Surrogate-model predictions

crystal, symmetry, system, theory, remark, result
α-alumina, -, defect pair of a Ga atom occupying an Al lattice site and interstitial Mn, ML-estimated hybrid DFT (HSE06), shallow levels aren't counted, transition level above valence band (0/-1) 6.69 eV
SiC, P63mc, "Zr migration by the vacancy mechanism, 4H, on Si's site, paired with a vacancy of Si, charge +2", ML-estimated hybrid DFT (HSE06), -, migration barrier 5.87 eV
bixbyite In2O3, Ia-3, Mo on In's site next to Ti on In's site, ML-estimated hybrid DFT (HSE06), shallow levels aren't counted, transition level above valence band (+3/+2) 2.07 eV
diamond cubic Si, Fd-3m, Ag on Si's site next to Zn on Si's site, surrogate hybrid DFT (HSE06), -, binding energy (positive if they attract) (Ag_Si(+1) + Zn_Si(0) → Ag_Si–Zn_Si(+1)) 1.73 eV
m-hafnium oxide, -, defect pair of a Ba atom occupying a Hf lattice site and a P atom occupying an O lattice site, estimated hybrid DFT (HSE06), -, binding energy (positive if they attract) (Ba_Hf(-2) + P_O(+3) → Ba_Hf–P_O(+1)) 2.91 eV
monoclinic ZrO2, P21/c, Nb on Zr's site next to Nb on Zr's site, ML-predicted hybrid DFT (HSE06), -, binding energy (positive if they attract) (Nb_Zr(-1) + Nb_Zr(-1) → Nb_Zr–Nb_Zr(-2)) -0.1 eV
gallium arsenide (GaAs), -, defect pair of a Sb atom occupying a Ga lattice site and interstitial Na, ML-hybrid DFT (HSE06), -, binding energy (positive if they attract) (Sb_Ga(+2) + Na_i(+1) → Sb_Ga–Na_i(+3)) -0.64 eV